Output of a DFT surrogate for real and hypothetical materials (not first-principles results)

* BaMo4O16P2 (I-42m), carbon on the oxygen site (CO), growth conditions giving the lowest defect formation energy: ML-r²SCAN with HSE06 band edges (remark: further charges may be stable) defect formation energy E^f for a mid-gap Fermi level 3.75 eV
* AlSeBr (P3m1), (10-12) face: ML-r²SCAN+rVV10 valence band maximum below the vacuum level 6.53 eV
* Ca3Gd3HgCAsN (P4mm): ML-r²SCAN rigidity modulus 43.9 GPa
* RhGa14Y4Tb (P-43m): ML-r²SCAN rigidity modulus 47.3 GPa
* ZnScPO (R-3m), (10-14) face, from the bulk band edges: ML-r²SCAN valence band maximum below the vacuum level 4.15 eV
* CuSrGe (Pnma), (100) face: ML-r²SCAN work function 2.03 eV
* RbCl(110)/RuSb2(110): ML-r²SCAN+rVV10 with HSE06 band edges band offset VBM(RbCl) − VBM(RuSb2) -3.10 eV
* Ba3La2Sn12PdAu10 (R-3m): ML-r²SCAN enthalpy of formation -0.58 eV/atom
* SrNb2Ge2Bi2PdO14 (P2_1/m): ML-HSE estimated band gap E_g 2.81 eV
* V4Sr5O15 (P-3m1), (0001) face: ML-r²SCAN valence band maximum below the vacuum level 5.36 eV
* Ti3Fe2Zn3 (P-62m), neutral Ti vacancy, Ti-rich: ML-r²SCAN defect formation energy 2.33 eV
* FeTi2O4 (Cmmm): ML-r²SCAN+U+rVV10 estimated band gap E_g 0.17 eV
* PtLi8O6 (R-3): ML-r²SCAN (remark: without LO-TO splitting) top zone-centre optical mode 655 1/cm
* Nb4N5/Si(001) interface, with Sr segregation: ML-r²SCAN with HSE06 band edges (remark: this method failed a lab check) φ_Bn 0.42 eV
* In-doped Ni at 600 K: ML-r²SCAN free energy of grain boundary segregation -0.74 eV
* AlZn7Ba2 (P-4m2): ML-r²SCAN rigidity modulus 18.2 GPa
* ML MoS2 contacted by W(100): ML-r²SCAN+rVV10 with HSE06 band edges (remark: this method failed a lab check) φ_Bn 0.82 eV
* Sc3Mo3SnSi (R3), (0001) surface: ML-r²SCAN surface energy 1.75 J m-2
* Cu3Au(111) coating on ZrO2(−111) (baddeleyite type): ML-r²SCAN+rVV10 with HSE06 band edges φ_Bn 1.62 eV
* Al2CuPt2FeSc2 (P4/nmm): ML-r²SCAN Drude plasma energy ħΩ_p 3.64 eV
* CuPd(110) on KBr(110) (rock salt structure): ML-r²SCAN+rVV10 with HSE06 band edges φ_Bn 2.36 eV
* amorphous Si0.32Sb0.19Se0.49: ML-r²SCAN with HSE06's shift (remark: a learned potential made the glass; this method failed a lab check) estimated optical gap E_opt from Tauc extrapolation 1.41 eV
* AgY4Se3 (R-3m): ML-HSE estimated band gap E_g 0.00 eV
* amorphous Ti0.59Zr0.29Ta0.12: ML-r²SCAN (remark: a learned potential made the glass) mass density ρ_m 6.62 g/cm3
* Mo2BeMgN4 (P3m1), platinum on the molybdenum site (PtMo): ML-DD-RSH-CAM (remark: further charges may be stable) transition level ε(0/-1) measured from the VBM 0.41 eV
* a-NbGaO4/4H-SiC stack: ML-r²SCAN with hybrid band edges (remark: a learned potential made the glass; this method failed a lab check) electron barrier height 0.04 eV
* MnS2 (P-421m), (103) surface: ML-r²SCAN valence band maximum below the vacuum level 5.88 eV
* Sn2Zn2As3P (C2), tin vacancy (VSn), growth conditions giving the lowest defect formation energy: ML-r²SCAN with HSE06 band edges (remark: further charges may be stable) defect formation energy E^f for a mid-gap Fermi level 1.79 eV
* Sn2TiBa2S8 (P4bm), potassium on the barium site (KBa): ML-DD-RSH-CAM (remark: further charges may be stable) transition level ε(0/-1) measured from the VBM 0.74 eV
* YPd2Mn (Pnma), neutral Mn vacancy, Mn-rich: ML-r²SCAN defect formation energy 1.26 eV
* Ti2Zr3Ge4O18 (P2_1), temperature: 300: ML-r²SCAN r2SCAN-BTE orientationally averaged lattice thermal conductivity at 300 K in the isotopically pure limit 4.6 W/m-K
* gadolinium hexaboride (Pm-3m), (111) face: ML-RPBE CO adsorption energy (RPBE) -0.79 eV